Task: estimate the ML-r²SCAN+rVV10 result for amorphous Ge9In54La37 (remark: a learned potential made the glass).
Answer: mass per unit volume 6.49 g/cm³

Q: What does ML-r2SCAN meta-GGA give for amorphous Co83Zr14Y3 (remark: a learned potential made the glass)?
A: The mass per unit volume is 8.26 g/cm³.

Q: What does ML-r2SCAN meta-GGA give for amorphous Zr49N36Si6B9 (remark: a learned potential made the glass)?
A: The mass per unit volume is 5.93 g/cm³.

Task: estimate the ML-r²SCAN+rVV10 result for a-Ti-Zn-Ba-Ta-O (cation ratio Ti:Zn:Ba:Ta = 40:24:22:14) (remark: a learned potential made the glass).
Answer: mass per unit volume 5.37 g/cm³

Task: estimate the ML-r²SCAN+rVV10 result for amorphous Cu oxide (remark: a learned potential made the glass).
Answer: mass per unit volume 5.69 g/cm³

Task: estimate the ML-r²SCAN+rVV10 result for amorphous Ti31Hf29Si22Al18 oxide (remark: a learned potential made the glass).
Answer: mass per unit volume 5.10 g/cm³

Q: What does ML-r²SCAN+rVV10 give for amorphous Mg/Bi-doped Nb2O5 (13 cation % Mg and 9 cation % Bi) (remark: a learned potential made the glass)?
A: The mass per unit volume is 4.68 g/cm³.

Task: estimate the ML-r²SCAN+rVV10 result for amorphous W68Ba32 oxynitride with 46% N (remark: a learned potential made the glass).
Answer: mass per unit volume 7.04 g/cm³